Estimated by a model fitted to DFT

The Pd-on-C substitution next to one O atom in place of a host C atom in 3C-SiC (space group F-43m) was studied in surrogate HSE06 (remark: shallow levels aren't counted), where its +1/0 thermodynamic level below the CBM equals 1.09 eV.

Within ML-estimated HSE06, a complex of Ag substituting for Hf and Ni occupying one Hf site at nearest-neighbour separation in monoclinic HfO2 (space group P21/c) is found to have a binding energy of the pair in charge state -4 of -0.15 eV.